Machine-learning estimates

Task: estimate the ML-r2SCAN+rVV10 result for a-Ge-Te-Sb-Ga (21 at.% Te, 14 at.% Sb and 12 at.% Ga, balance Ge) (remark: a learned potential made the glass).
Answer: Young's modulus 52 GPa

Q: What does ML-r2SCAN give for Fe-Ni-Co-B metallic glass (29 at.% Ni, 13 at.% Co and 12 at.% B, balance Fe) (remark: a learned potential made the glass; the modulus is about 15% above a fully relaxed glass's)?
A: The Young's modulus is 146 GPa.